Machine-learning estimates for real and hypothetical materials (not calculations):

ML-r2SCAN run on Al1 Nd1 O5 Sr2 (space group P21, No. 4) finished: static dielectric constant κ = 18.8
ML-r2SCAN run on film of TiCu on AlGaN2(0001) finished: interface energy = -0.60 J m⁻²
ML-r2SCAN run on Ga1 Ge3 Nb3 Ni1 O13 (space group P31, No. 144) finished: incompressibility = 54 GPa
ML-r2SCAN+rVV10 run on Bi1 Na1 Te2 (space group R-3m, No. 166), (10-14) surface plane finished: E_vac − E_VBM = 5.03 eV
ML-r2SCAN+rVV10 run on interface between Cu(001) and Pd2Si(0001) (remark: this method failed a lab check) finished: separation work = 2.96 J m⁻²
ML-r2SCAN+rVV10 run on Ba2La3NdCu2O10 (space group Amm2) finished: formation energy per atom = -2.95 eV/atom
ML-r2SCAN+rVV10 run on Hf2Be3Bi (space group R-3m), (10-14) surface finished: work function Φ = 3.90 eV
ML-r2SCAN+rVV10 with HSE06 band edges run on Fd-3m Gd2Ti2O7(100) on I-42d CuGaSe2(101) (remark: 4f levels left out) finished: barrier height for holes going from Gd2Ti2O7 to CuGaSe2 = -2.82 eV
ML-HSE06 run on melt-quenched amorphous SbSeS (atomic ratio Sb:Se:S = 33:58:9) (remark: a learned potential made the glass) finished: estimated band gap (tail states excluded) = 1.50 eV
ML-r2SCAN+rVV10 with HSE06 band edges run on Co3 Mg1 Sb3 V2 (space group Imm2, No. 44), v_Sb center, optimal growth conditions for forming the defect (remark: further charges may be stable) finished: E_form (EF at midgap) = 4.22 eV
ML-r2SCAN+rVV10 with HSE06 band edges run on interface between K(110) and K-terminated KMgF3(001) finished: n-type Schottky barrier height = 2.23 eV
ML-RPBE run on Ta (space group P63/mmc, No. 194), (10-11) surface plane finished: N adsorption energy (RPBE) = -2.69 eV